Surrogate-model predictions

We ran ML-predicted HSE06 hybrid DFT on Si incorporated on the Y sublattice neighboring Cl incorporated on the O sublattice (SiY–ClO) in C-type Y2O3 and found that its pairing energy (EF at the CBM, isolated defects minus complex) is 1.69 eV.
When K incorporated on the Ge sublattice neighboring F incorporated on the O sublattice (KGe–FO) in rutile GeO2 in P4_2/mnm is calculated with ML-HSE06 hybrid DFT, the pairing energy (neutral defects, isolated defects minus complex) is 4.42 eV.
We ran estimated HSE06 hybrid DFT on an interstitial Fe atom neighboring a substitutional Ga dopant (Fe(i)–Ga(Ge)) in Ge and found that its pairing energy (EF at midgap, isolated defects minus complex) is 0.47 eV.
We ran estimated HSE06 hybrid DFT on an interstitial Mn atom neighboring Al incorporated on the Ti sublattice (Mn(i)–Al(Ti)) in anatase (TiO2) and found that its pairing energy ((Al(Ti)–Mn(i)) (q = 0) from Al(Ti) (q = -1) + Mn(i) (q = +1), isolated defects minus complex) is 0.42 eV.
We ran ML-predicted HSE06 hybrid DFT on an interstitial Mn atom neighboring Ni incorporated on the Zr sublattice (Mn(i)–Ni(Zr)) in monoclinic ZrO2 and found that its pairing energy ((Ni(Zr)–Mn(i)) (q = +3) from Ni(Zr) (q = 0) + Mn(i) (q = +3), isolated defects minus complex) is 1.51 eV.
We ran ML-estimated HSE06 hybrid DFT on Cd incorporated on the Hf sublattice neighboring C incorporated on the O sublattice (CdHf–CO) in baddeleyite-type HfO2 and found that its pairing energy ((C(O)–Cd(Hf)) (q = +2) from C(O) (q = +4) + Cd(Hf) (q = -2), isolated defects minus complex) is 3.27 eV.
When Ag on Ge's site next to vanadium (V, which isn't a vacancy) on Si's site in zinc-blende SiGe in F-43m (an ordered alloy) is calculated with ML-HSE06 hybrid DFT, the pairing energy ((Ag(Ge)–vanadium(Si)) (q = -1) from Ag(Ge) (q = -1) + vanadium(Si) (q = 0), isolated defects minus complex) is 0.93 eV.
When Sc incorporated on the Si sublattice neighboring O incorporated on the N sublattice (ScSi–ON) in beta-Si3N4 is calculated with ML-estimated HSE06 hybrid DFT, the pairing energy ((O(N)–Sc(Si)) (q = -4) from O(N) (q = -3) + Sc(Si) (q = -1), isolated defects minus complex) is -1 eV.
We ran surrogate HSE06 hybrid DFT on F incorporated on the O sublattice neighboring B incorporated on the Hf sublattice (FO–BHf) in monoclinic ZrHfO4 in Pc (chemically ordered alloy) and found that its pairing energy ((B(Hf)–F(O)) (q = -2) from B(Hf) (q = -3) + F(O) (q = +1), isolated defects minus complex) is 1.18 eV.
We ran ML-HSE06 hybrid DFT on Sn incorporated on the Al sublattice neighboring Mn incorporated on the Al sublattice (SnAl–MnAl) in AlN and found that its pairing energy (neutral defects, isolated defects minus complex) is 3.01 eV.
We ran ML-HSE06 hybrid DFT on an interstitial Li atom neighboring S incorporated on the Si sublattice (Li(i)–S(Si)) in 4H-SiC and found that its pairing energy (EF at the CBM, isolated defects minus complex) is 1.35 eV.
When W incorporated on the Ga sublattice neighboring Se incorporated on the As sublattice (WGa–SeAs) in GaAs is calculated with estimated HSE06 hybrid DFT, the pairing energy ((Se(As)–W(Ga)) (q = +1) from Se(As) (q = +1) + W(Ga) (q = 0), isolated defects minus complex) is 0.33 eV.
When F incorporated on the O sublattice neighboring As incorporated on the O sublattice (FO–AsO) in c-In2O3 is calculated with ML-estimated HSE06 hybrid DFT, the pairing energy ((As(O)–F(O)) (q = +2) from As(O) (q = +1) + F(O) (q = +1), isolated defects minus complex) is -0.03 eV.
When an interstitial Na atom neighboring Mg incorporated on the Ce sublattice (Na(i)–Mg(Ce)) in ceria (CeO2) is calculated with surrogate HSE06 hybrid DFT, the pairing energy ((Mg(Ce)–Na(i)) (q = -1) from Mg(Ce) (q = -2) + Na(i) (q = +1), isolated defects minus complex) is 0.91 eV.
We ran ML-HSE06 hybrid DFT on an interstitial F atom neighboring Si incorporated on the Zn sublattice (F(i)–Si(Zn)) in zinc-blende ZnS in F-43m and found that its pairing energy (neutral defects, isolated defects minus complex) is 2.46 eV.
When Y incorporated on the Ga sublattice neighboring P incorporated on the N sublattice (YGa–PN) in GaN is calculated with ML-predicted HSE06 hybrid DFT, the pairing energy (EF at midgap, isolated defects minus complex) is -0.44 eV.
When an interstitial H atom neighboring Ta incorporated on the B sublattice (H(i)–Ta(B)) in hexagonal BN is calculated with ML-predicted HSE06 hybrid DFT, the pairing energy ((Ta(B)–H(i)) (q = +1) from Ta(B) (q = 0) + H(i) (q = +1), isolated defects minus complex) is 3.49 eV.
We ran ML-predicted HSE06 hybrid DFT on Zr incorporated on the Al sublattice neighboring Sr incorporated on the Al sublattice (ZrAl–SrAl) in α-Al2O3 in R-3c and found that its pairing energy ((Sr(Al)–Zr(Al)) (q = -2) from Sr(Al) (q = -1) + Zr(Al) (q = -1), isolated defects minus complex) is -0.02 eV.
We ran estimated HSE06 hybrid DFT on an interstitial Ni atom neighboring an interstitial Cl atom (Ni(i)–Cl(i)) in β-Ga2O3 and found that its pairing energy (neutral defects, isolated defects minus complex) is 0.58 eV.
We ran estimated HSE06 hybrid DFT on C on O's site next to Li on Al's site in rhombohedral LaAlO3 in R-3c and found that its pairing energy ((C(O)–Li(Al)) (q = -3) from C(O) (q = -1) + Li(Al) (q = -2), isolated defects minus complex) is -0.57 eV.
We ran ML-estimated HSE06 hybrid DFT on Mg on Sn's site next to a vacancy of Sn in rutile SnO2 in P42/mnm and found that its pairing energy (neutral defects, isolated defects minus complex) is 2.12 eV.
When an interstitial Cl atom neighboring a substitutional As dopant (Cl(i)–As(C)) in cubic diamond (C) is calculated with ML-estimated HSE06 hybrid DFT, the pairing energy ((As(C)–Cl(i)) (q = -1) from As(C) (q = 0) + Cl(i) (q = -1), isolated defects minus complex) is 1.72 eV.
We ran ML-HSE06 hybrid DFT on an interstitial Na atom neighboring Mg incorporated on the Si sublattice (Na(i)–Mg(Si)) in alpha-quartz SiO2 and found that its pairing energy (neutral defects, isolated defects minus complex) is 6.93 eV.
When an interstitial H atom neighboring Te incorporated on the As sublattice (H(i)–Te(As)) in CuAu-type GaInAs2 (chemically ordered alloy) is calculated with ML-estimated HSE06 hybrid DFT, the pairing energy (neutral defects, isolated defects minus complex) is -0.19 eV.
When Se incorporated on the N sublattice neighboring C incorporated on the N sublattice (SeN–CN) in sinoite (Si2N2O) is calculated with ML-HSE06 hybrid DFT, the pairing energy (EF at midgap, isolated defects minus complex) is 0.99 eV.
We ran ML-HSE06 hybrid DFT on Zr incorporated on the La sublattice neighboring Cu incorporated on the La sublattice (ZrLa–CuLa) in hexagonal La2O3 and found that its pairing energy ((Cu(La)–Zr(La)) (q = +2) from Cu(La) (q = +1) + Zr(La) (q = +1), isolated defects minus complex) is 0.34 eV.
We ran ML-predicted HSE06 hybrid DFT on Sc incorporated on the In sublattice neighboring Ca incorporated on the Ga sublattice (ScIn–CaGa) in monoclinic ZnGaInO4 in P2/m (chemically ordered alloy) and found that its pairing energy ((Ca(Ga)–Sc(In)) (q = -1) from Ca(Ga) (q = -1) + Sc(In) (q = 0), isolated defects minus complex) is 0.05 eV.
We ran ML-estimated HSE06 hybrid DFT on a Ca vacancy neighboring P incorporated on the F sublattice (VCa–PF) in fluorite CaF2 and found that its pairing energy ((P(F)–V(Ca)) (q = +1) from P(F) (q = +3) + V(Ca) (q = -2), isolated defects minus complex) is 4.44 eV.
We ran ML-predicted HSE06 hybrid DFT on Nb incorporated on the Mg sublattice neighboring antisite Mg on the O sublattice (NbMg–MgO) in MgO and found that its pairing energy ((Mg(O)–Nb(Mg)) (q = +4) from Mg(O) (q = +2) + Nb(Mg) (q = +2), isolated defects minus complex) is -0.64 eV.
When an interstitial F atom neighboring N incorporated on the O sublattice (F(i)–N(O)) in cubic Sc2O3 in Ia-3 is calculated with surrogate HSE06 hybrid DFT, the pairing energy (neutral defects, isolated defects minus complex) is 1.95 eV.
When Na incorporated on the W sublattice neighboring Mo incorporated on the W sublattice (NaW–MoW) in 2H-WSe2 in P6_3/mmc is calculated with ML-estimated HSE06 hybrid DFT, the pairing energy (neutral defects, isolated defects minus complex) is 0.14 eV.
We ran ML-predicted HSE06 hybrid DFT on interstitial F next to interstitial vanadium (V, which isn't a vacancy) in diamond cubic Si in Fd-3m and found that its pairing energy ((F(i)–vanadium(i)) (q = +2) from F(i) (q = +1) + vanadium(i) (q = +1), isolated defects minus complex) is 0.42 eV.